Estimated by a model fitted to DFT

According to ML-predicted HSE06 hybrid DFT, a defect pair of a substitutional fluorine impurity and a substitutional tellurium impurity in diamond cubic Si (Fd-3m) has an E_bind ((F_Si–Te_Si)• formed from F_Si× + Te_Si•, positive if bound) of 2.57 eV.
According to surrogate r2SCAN meta-GGA, Ti migration by the interstitial mechanism in C (Fd-3m) (diamond-cubic, charge +4) has a migration barrier of 2.29 eV.
According to surrogate HSE06 hybrid DFT, a defect pair of a substitutional lanthanum impurity at the silicon site and a substitutional niobium impurity at the silicon site in ZrSiO4 (I41/amd) (remark: shallow levels aren't counted) has a (-1/0) thermodynamic transition level above the valence band edge of 4.91 eV.
At the ML-HSE06 hybrid DFT level, a defect pair of a gallium antisite on the antimony site and a substitutional phosphorus impurity at the antimony site in zincblende GaSb shows an E_bind ((Ga_Sb–P_Sb)′ formed from Ga_Sb′ + P_Sb×, positive if bound) of 0.1 eV.
According to ML-estimated HSE06 hybrid DFT, aluminum-vacancy-assisted migration of aluminum-site lutetium in wurtzite AlN (triply negative) has a migration barrier of 2.75 eV.
At the ML-predicted HSE06 hybrid DFT level, a defect pair of a substitutional iron impurity at the aluminum site and a substitutional gallium impurity at the aluminum site in α-Al2O3 shows an E_bind ((Fe_Al–Ga_Al)′′′′ formed from Fe_Al′′ + Ga_Al′′, positive if bound) of -0.99 eV.
At the ML-predicted HSE06 hybrid DFT level, a defect pair of a beryllium interstitial defect and a copper interstitial defect in cubic Y2O3 (Ia-3) (remark: shallow levels aren't counted) shows a (-1/+1) thermodynamic transition level above the valence band edge of 4.86 eV.
At the ML-predicted HSE06 hybrid DFT level, a defect pair of a substitutional lutetium impurity at the germanium site and a hydrogen interstitial defect in argutite (GeO2) shows an E_bind (neutral pair from neutral constituents, positive if bound) of 3.94 eV.